Properties predicted by machine learning for real and hypothetical materials (not first-principles results).

With ML-r2SCAN+rVV10, we obtain for amorphous GeAsSbTe (atomic ratio Ge:As:Sb:Te = 8:24:11:57) (remark: a learned potential made the glass) an E of 20 GPa.

Calculations on amorphous Zn63W21Ta16 oxide with ML-r2SCAN+rVV10 (remark: a learned potential made the glass) yield an E of 70 GPa.

Calculations on amorphous Zr–La–Ta–Al–O (14.8 at.% Zr, 12 at.% La, 4.2 at.% Ta, 4.2 at.% Al and 64.7 at.% O) with ML-r2SCAN+rVV10 (remark: a learned potential made the glass) yield an E of 108 GPa.

Calculations on amorphous C78H22 at 1.477 g/cm³ with ML-r2SCAN+rVV10 (remark: a learned potential made the glass) yield an E of 82 GPa.

With ML-DFT-r2SCAN, we obtain for YSi glass (atomic ratio Y:Si = 82:18) (remark: a learned potential made the glass; the modulus is about 15% above a fully relaxed glass's) an E of 50 GPa.

With ML-r2SCAN+rVV10, we obtain for SnAs glass (atomic ratio Sn:As = 73:27) (remark: a learned potential made the glass) an E of 43 GPa.

With ML-r2SCAN+rVV10, we obtain for amorphous GeSbSe (atomic ratio Ge:Sb:Se = 11:29:60) (remark: a learned potential made the glass) an E of 18 GPa.

Calculations on amorphous Sb37Se46S17 with ML-r2SCAN+rVV10 (remark: a learned potential made the glass) yield an E of 20 GPa.

With ML-r2SCAN+rVV10, we obtain for amorphous AsSbTeSe (atomic ratio As:Sb:Te:Se = 4:35:16:45) (remark: a learned potential made the glass) an E of 19 GPa.

With ML-r2SCAN+rVV10, we obtain for amorphous Zn58In21Ga11Si10 oxide (remark: a learned potential made the glass) an E of 95 GPa.

Calculations on amorphous Si54Al28Y18 oxynitride with 50% N with ML-r2SCAN+rVV10 (remark: a learned potential made the glass) yield an E of 157 GPa.

Calculations on amorphous AsSbTe (atomic ratio As:Sb:Te = 16:39:45) with ML-r2SCAN+rVV10 (remark: a learned potential made the glass) yield an E of 23 GPa.

Calculations on amorphous In–Ti–Zr–O (28.1 at.% In, 7.6 at.% Ti, 2.3 at.% Zr and 62 at.% O) with ML-r2SCAN+rVV10 (remark: a learned potential made the glass) yield an E of 111 GPa.

With ML-r2SCAN+rVV10, we obtain for amorphous Hf–Sr–O (28.1 at.% Hf, 7.9 at.% Sr and 64 at.% O) (remark: a learned potential made the glass) an E of 118 GPa.

With ML-r2SCAN+rVV10, we obtain for amorphous Hf–Si–Zr–Al–O (20 at.% Hf, 5.4 at.% Si, 4.8 at.% Zr, 3.7 at.% Al and 66 at.% O) (remark: a learned potential made the glass) an E of 133 GPa.

Calculations on amorphous Si–Al–B–O–N (19.2 at.% Si, 15.6 at.% Al, 5.2 at.% B, 40.1 at.% O and 19.8 at.% N) with ML-r2SCAN+rVV10 (remark: a learned potential made the glass) yield an E of 138 GPa.

Calculations on amorphous Hf78Nb22 oxide with ML-r2SCAN+rVV10 (remark: a learned potential made the glass) yield an E of 134 GPa.

With ML-r2SCAN+rVV10, we obtain for amorphous AsSbSeS (atomic ratio As:Sb:Se:S = 5:54:7:34) (remark: a learned potential made the glass) an E of 24 GPa.

With ML-r2SCAN+rVV10, we obtain for amorphous La–Ta–Ba–O (17.9 at.% La, 14 at.% Ta, 3.2 at.% Ba and 65 at.% O) (remark: a learned potential made the glass) an E of 78 GPa.

With ML-r2SCAN+rVV10, we obtain for amorphous La–Si–Ta–Y–O (28.09 at.% La, 5.24 at.% Si, 3.75 at.% Ta, 0.37 at.% Y and 62.55 at.% O) (remark: a learned potential made the glass) an E of 82 GPa.

Calculations on ZrFeTaB glass (atomic ratio Zr:Fe:Ta:B = 54:28:5:13) with ML-DFT-r2SCAN (remark: a learned potential made the glass; the modulus is about 15% above a fully relaxed glass's) yield an E of 87 GPa.

With ML-r2SCAN+rVV10, we obtain for amorphous Al–Si–O–N (18.9 at.% Al, 18.1 at.% Si, 59.8 at.% O and 3.1 at.% N) (remark: a learned potential made the glass) an E of 105 GPa.

Calculations on amorphous Al–Y–B–O (16 at.% Al, 15.6 at.% Y, 8.4 at.% B and 60 at.% O) with ML-r2SCAN+rVV10 (remark: a learned potential made the glass) yield an E of 109 GPa.

With ML-r2SCAN+rVV10, we obtain for amorphous B70Ge30 oxide (remark: a learned potential made the glass) an E of 31 GPa.

Calculations on amorphous Ge39S36Se25 with ML-r2SCAN+rVV10 (remark: a learned potential made the glass) yield an E of 23 GPa.

With ML-r2SCAN+rVV10, we obtain for amorphous SiB$_{2.875}$C$_{8.625}$ (2.040 g/cc) (remark: a learned potential made the glass) an E of 196 GPa.

With ML-r2SCAN+rVV10, we obtain for amorphous As26Ge6Se68 (remark: a learned potential made the glass) an E of 14 GPa.

Calculations on amorphous TaSiTe (atomic ratio Ta:Si:Te = 18:27:55) with ML-r2SCAN+rVV10 (remark: a learned potential made the glass) yield an E of 29 GPa.

With ML-r2SCAN+rVV10, we obtain for amorphous Sn–In–Zn–O (14.8 at.% Sn, 14.4 at.% In, 9.7 at.% Zn and 61 at.% O) (remark: a learned potential made the glass) an E of 113 GPa.

Calculations on amorphous Si76Sr12P12 oxide with ML-r2SCAN+rVV10 (remark: a learned potential made the glass) yield an E of 59 GPa.

With ML-r2SCAN+rVV10, we obtain for amorphous Sn49Ga38Ti7Si6 oxide (remark: a learned potential made the glass) an E of 124 GPa.

With ML-r2SCAN+rVV10, we obtain for amorphous BTeSe (atomic ratio B:Te:Se = 33:34:33) (remark: a learned potential made the glass) an E of 23 GPa.